ML estimates

crystal; symmetry; system; method; result
NaLiNb₂Se₄; P3̄m1; 300 K; ML-DFT (r2SCAN); tunnelling contribution as a percentage of thermal conductivity 2.0
PrAsO4; P21/c; -; ML-DFT (r2SCAN); bulk modulus (K) 109 GPa
Zr35Al8Ni14B5Au2; I4/mmm; -; ML-DFT (r2SCAN); (ρλ)_max (worst transport axis) 58 ×10⁻¹⁶ Ω m²
TlAsCl₆; C2/c; -; ML-r²SCAN+rVV10; estimated minimum vertical band gap in the presence of SOC 2.52 eV
Rb8As2Se; Immm; -; ML-hybrid DFT (HSE06); estimated minimum direct band gap 0.91 eV
Ag₂Ga₂TeSe₃; C2; -; ML-DFT (r2SCAN); ρ 5.70 g/cm³
AgCuSc₂S₄; I4̄2m; -; ML-DFT (r2SCAN); hole polaron effective mass 1.89 m_e
SrPd₂Sb₃; I4/mmm; -; ML-r²SCAN+rVV10; absorptive part of the interband relative permittivity at 2 eV 10.4